pretty sure the ML-estimated static dielectric constant of Tb3B2Sb3P2 is 19